Every entry in this file is a machine-learned estimate of what the listed functional would return, not a calculated or measured result. Some random noise has been added.

What does estimated HSE06 hybrid DFT give for the complex binding energy for neutral pair from neutral constituents (> 0 is attractive) of the $\mathrm{Te_{Se}}$–$\mathrm{La_{Zn}}$ pair in zinc-blende ZnSe? 0.3 eV.
If estimated HSE06 hybrid DFT is used for a substitutional vanadium dopant paired with a substitutional Si dopant in diamond (C), the resulting pair binding energy (positive means attraction) for neutral defects is -0.4 eV.
Here the binding energy (positive if they attract) (between neutral defects) for the Br$_{\mathrm{O}}$–S$_{\mathrm{O}}$ center in rutile (TiO$_{2}$) is given by estimated HSE06 hybrid DFT as about 0.19 eV.
When N on F's site next to Y on Ca's site in CaF2 (Fm-3m) is treated with estimated HSE06 hybrid DFT, the binding energy E_b (isolated defects minus complex) for neutral defects is about 5.0 eV.
The table lists the estimated HSE06 hybrid DFT association energy (> 0 is attractive) for neutral defects for the Se–Br complex (Se(O)–Br(O)) in alpha-quartz SiO2 (P3221, trigonal) as about -0.1 eV.
With exchange and correlation described by estimated HSE06 hybrid DFT, the association energy for neutral pair from neutral constituents (positive means attraction) for a Fe–Nb defect pair (Fe_i–Nb_i) in 2H-moly disulfide is about 1.46 eV.
The estimated HSE06 hybrid DFT number for the binding energy (positive if they attract) (between neutral defects) of a Na–Re defect pair (Na_C–Re_C) in diamond (C) is about 3.7 eV.
The estimated HSE06 hybrid DFT functional places the binding energy (separated minus paired, all defects neutral) for the V_Mo defect with substitutional Sb on the Mo site as its nearest neighbour in ML MoSe2 at 1.32 eV.
Based on estimated HSE06 hybrid DFT, the binding energy (positive if they attract) (between neutral defects) for an Ag interstitial defect adjacent to a C interstitial defect in beta-gallium sesquioxide is estimated at 1.0 eV.
In the case of the (Te_{O}–Au_{i}) defect complex in ceria (cerium(IV) oxide) (#225), the complex binding energy for neutral pair from neutral constituents (isolated defects minus complex) from estimated HSE06 hybrid DFT is about 0.3 eV.
The estimated HSE06 hybrid DFT result for the pairing energy (neutral defects, > 0 is attractive) of a defect pair of nitrogen-site vanadium and an oxygen vacancy in sinoite (Si2N2O) is about 0.6 eV.
According to estimated HSE06 hybrid DFT, the binding energy (positive if they attract) (between neutral defects) for As_Ga-Ba_Ga in 3C-gallium phosphide equals 1.7 eV.
For a zinc monovacancy adjacent to a substitutional aluminum impurity at the indium site in monoclinic IGZO (P2/m, an ordered alloy), we find the estimated HSE06 hybrid DFT binding energy (neutral defects, positive if bound) to be 0.3 eV.
The estimated HSE06 hybrid DFT Eb (neutral pair from neutral constituents, positive means attraction) for a defect pair of Br at the N position and interstitial Cl in AlN is about 2.52 eV.
If you need the binding energy (positive if they attract) (between neutral defects) for O on As's site next to interstitial S in CuAu-I ordered InGaAs2 (P-4m2, an ordered alloy), estimated HSE06 hybrid DFT gives about 1.58 eV.
